Output of a DFT surrogate for possibly hypothetical materials.

- Y6Zr3N10 (C2/m): ML-r²SCAN E_coh per atom 6.64 eV/atom
- Ba3Sc2O5F2 (I4/mmm): ML-r²SCAN magnetic moment 0.000 μB per atom
- trigonal Dy2Ti3Fe3B3 (dysprosium titanium iron boride) (P3m1): ML-r²SCAN ħω_p (intraband, unscreened) 2.06 eV
- tetragonal MgRuGe (magnesium ruthenium germanide) (P4/nmm): ML-r²SCAN ħω_p (intraband, unscreened) 3.00 eV